Surrogate-model predictions

{"compound": "ZrH2 (112) on a Zr9S2 (001) substrate", "method": "ML-r2SCAN+rVV10", "work of separation [J/m2]": 2.75}
{"compound": "I4/mmm TiH2(101) on P63mc GaN(0001)A", "method": "ML-r2SCAN+rVV10", "remark": "this method failed a lab check: work of separation", "work of separation [J/m2]": 3.05}